1. tetragonal SiSb4O12 (I4/mmm): ML-r²SCAN Debye temp. 627 K
2. cubic ScSnCo2 (Fm-3m): ML-r²SCAN Debye temp. 445 K